Task: estimate the ML-r2SCAN result for AgGa on amorphous ZrO2 with 2 O/nm² between them (remark: a learned potential made the glass).
Answer: unrelaxed work of separation 1.90 J/m^2

Q: What does ML-RPBE give for a (11-3) slab of Ba2RhZn6 (space group C2/m)?
A: The RPBE-calculated oxygen adsorption energy ΔE_O* is -0.87 eV.

Q: What does ML-r2SCAN give for a (111) slab of La3AlAu (space group Fmmm)?
A: The E_vac − EF is 2.82 eV.

Q: What does ML-r2SCAN+rVV10 with HSE06 band edges give for ZnSe (100) on a CaZnO2 (001) (Pnma) substrate?
A: The valence band discontinuity ΔEv (positive if higher in ZnSe) is 1.70 eV.

Task: estimate the ML-r2SCAN+rVV10 with HSE06 band edges result for P6/mmm NbB2(10-11) on P42/mmc PtS(101) (remark: this method failed a lab check).
Answer: ΦBn 0.74 eV

Q: What does ML-r2SCAN give for Ca6In4Cu3Si3Pb (space group C2/m)?
A: The ρ(300 K) is 37.8 μΩ cm.

Task: estimate the ML-r2SCAN result for Cs2Ga2TaO5(AsO4) (space group P21/m).
Answer: compression modulus 60 GPa

Q: What does ML-r2SCAN give for C4H8AgNO4S2 (space group P2_1/c)?
A: The estimated electronic band gap is 3.10 eV.